# Neural-network predictions

cubic BaSe (100) deposited on h-YInO₃ (10-10) / ML-r2SCAN+rVV10 (remark: this method failed a lab check) / W_sep 0.9 J m⁻²
Ag₃Sc₂Y [P4/mmm] / ML-r2SCAN, quasi-harmonic to first order / r²SCAN orientation-averaged coefficient of linear thermal expansion at 300 K 13 ×10⁻⁶ K⁻¹
FeSc₂GeSi(112) surface [C2/m] / ML-DFT (r2SCAN) / E_vac − EF 4.0 eV
Bi₂Sr₅Te₂Se₆(0001) surface [P-3m1], from the bulk band edges / ML-hybrid DFT (HSE06) / ionization potential (IP) 5.8 eV
orthorhombic AlGaN₂ (010) [wurtzite (10-10)] deposited on olivine-type BeAl₂O₄ (100) / ML-r2SCAN+rVV10 (remark: this method failed a lab check) / W_sep 2.0 J m⁻²
HfGe₂O₆ [I-43m] / ML-hybrid DFT (HSE06) / predicted band gap 6.2 eV
Al₂MgSe₄ [C2/m] / ML-DFT (r2SCAN) / predicted band gap 2.0 eV
ZnTiSi [Cmcm] / ML-DFT (r2SCAN) / elastic shear modulus 80 GPa
CdK₂CsBr₅ [I4/mcm] / ML-r2SCAN+rVV10 / hole effective mass 2.9 m_e
Be₂GeSiAs₄ [I-4] / ML-DFT (r2SCAN) / hole effective mass 0.3 m_e
Si₃Se₅ [Cmce], selenium vacancy (V_Se), growth conditions most conducive to defect formation / ML-r2SCAN+rVV10 with HSE06 band edges (remark: further charges may be stable) / defect formation energy at mid-gap 1.5 eV
Ti₂Tl₂O₇ [P4₃2₁2] / ML-r2SCANh (remark: without LO-TO splitting) / highest Γ-point phonon frequency 803 cm^-1
monolayer MoSi₂N₄ on an As (01-12) electrode / ML-r2SCAN+rVV10 / unrelaxed interfacial cleavage energy 0.3 J m⁻²
La dissolved in Co (hcp) at 450 K / ML-DFT (r2SCAN) / segregation free energy at grain boundaries (ΔF_seg) -1.8 eV
Pd₉Sn₄GaAl₃La₂ [C2/m] / ML-DFT (r2SCAN) / ωp 4.0 eV
EuClBr [P4/nmm] / ML-r2SCAN and HSE06 / static relative permittivity 9
gallium orthotantalate(11-1) surface [P2₁/m], from the bulk band edges / ML-DFT (r2SCAN) / ionization potential (IP) 8.0 eV
non-crystalline Zr₀.₇₂Si₀.₂₂B₀.₀₆OxNy (N/(N+O) = 0.44) / ML-r2SCAN with HSE06's shift (remark: a learned potential made the glass; this method failed a lab check) / predicted band gap energy by the Tauc method 3.4 eV
yttrium oxide bromide(010) surface [Pca2₁], from the bulk band edges / ML-r2SCAN+rVV10 / ionization potential (IP) 7.6 eV
Rb3SbTe3 [P213] / ML-r2SCAN+rVV10 (remark: without LO-TO splitting) / highest Γ-point phonon frequency 169 cm^-1
VCl₂ (2L) / ML-r2SCAN+rVV10 (remark: this method failed a lab check) / work of separation W_sep 0.20 J m⁻²
Na(110) on ZnAl2O4(001) (spinel structure) / ML-r2SCAN+rVV10 (remark: this method failed a lab check) / W_sep 0.6 J m⁻²
P-3m1 MgO2(0001) on P4/nmm LaCuOSe(101) / ML-r2SCAN+rVV10 with HSE06 band edges / valence band step from LaCuOSe to MgO₂ -2.8 eV
P-3m1 La2O2S(01-11) on I-42d CuGaS2(110), fit 2 / ML-r2SCAN+rVV10 (remark: this method failed a lab check) / W_sep 0.7 J m⁻²
bcc Na (111) deposited on cubic SrF₂ (111) / ML-r2SCAN+rVV10 (remark: this method failed a lab check) / W_sep 0.3 J m⁻²
zinc diphosphide [P2₁/c], substitutional carbon impurity at the phosphorus site (C_P), growth conditions most conducive to defect formation / ML-r2SCAN with HSE06 band edges (remark: further charges may be stable) / defect formation energy at mid-gap 1.8 eV
Re₂NiBa₃Se₉(10-12) surface [P6₃/mmc], from the bulk band edges / ML-r2SCAN+U / ionization potential (IP) 4.7 eV
Zn₂SrN₂ [P-3m1], nitrogen-on-zinc antisite (N_Zn) / ML-hybrid DFT (HSE06) (remark: further charges may be stable) / acceptor ionization energy (-1/0) 1.1 eV
Ba₂Mg₂SiMo₄O₁₆ [P-1] / ML-r2SCAN and HSE06 / high-frequency relative permittivity 3.9
La2Pt8As [Amm2], neutral Pt vacancy, Pt-rich / ML-DFT (r2SCAN) / defect formation energy 0.7 eV
Fm-3m HfN(100) on Pbam PbZrO3(011) / ML-r2SCAN+rVV10 (remark: this method failed a lab check) / W_sep 1.9 J m⁻²
C₁₁H₁₅BrN₂O₂ [P2₁/m] / ML-hybrid DFT (HSE06) / predicted band gap 4.1 eV